Estimates from a network trained on simulations for known or invented materials.

- Al2O(P2O7) (space group Imm2), neutral O vacancy, O-rich: ML-r²SCAN formation enthalpy 4.59 eV
- Mn$_2$C (space group P$\bar{3}$1m, trigonal), neutral missing manganese atom, under manganese-rich conditions: ML-r²SCAN formation enthalpy 2.00 eV
- Y$_4$Ni$_6$Pd$_3$Pt (space group P4/mbm, tetragonal), neutral missing yttrium atom, under yttrium-rich conditions: ML-PBEsol formation enthalpy 3.60 eV
- La$_4$AuGaO (space group Cmcm, orthorhombic), neutral missing oxygen atom, under oxygen-rich conditions: ML-r²SCAN formation enthalpy 6.40 eV
- MoFe (space group P4/mmm, tetragonal), neutral missing iron atom, under iron-rich conditions: ML-r²SCAN formation enthalpy 2.20 eV
- Sr$_4$Al$_2$N (space group I4$_1$/amd, tetragonal), neutral missing aluminum atom, under aluminum-rich conditions: ML-r²SCAN formation enthalpy 1.39 eV
- ScFeSi$_2$ (space group Cmcm, orthorhombic), neutral missing scandium atom, under scandium-rich conditions: ML-r²SCAN formation enthalpy 3.64 eV
- Cu$_3$F$_3$Te$_4$S$_2$ (space group C2, monoclinic), neutral missing sulfur atom, under sulfur-rich conditions: ML-r²SCAN+rVV10 formation enthalpy 1.19 eV
- Rb$_3$Y$_2$ScSe$_2$S$_4$ (space group P$\bar{3}$m1, trigonal), neutral missing sulfur atom, under sulfur-rich conditions: ML-r²SCAN formation enthalpy 5.07 eV
- SrCr$_2$Cd$_3$S$_7$ (space group F222, orthorhombic), neutral missing sulfur atom, under sulfur-rich conditions: ML-r²SCAN formation enthalpy 2.40 eV
- Co2Ta9Se6 (space group P-62m), neutral Se vacancy, Se-rich: ML-r²SCAN formation enthalpy 3.19 eV
- NaCaCo$_2$Si (space group C2, monoclinic), neutral missing calcium atom, under calcium-rich conditions: ML-LDA formation enthalpy 2.20 eV
- CuAlSeS (space group I2$_1$2$_1$2$_1$, orthorhombic), neutral missing aluminum atom, under aluminum-rich conditions: ML-r²SCAN formation enthalpy 4.06 eV
- Sc3AgN (space group C2/c), neutral N vacancy, N-rich: ML-r²SCAN formation enthalpy 4.67 eV
- In$_2$TeC$_3$ (space group Cmc2$_1$, orthorhombic), neutral missing indium atom, under indium-rich conditions: ML-r²SCAN formation enthalpy 2.53 eV
- NiRh$_2$Pt$_2$ (space group I4/mmm, tetragonal), neutral missing nickel atom, under nickel-rich conditions: ML-r²SCAN formation enthalpy 1.44 eV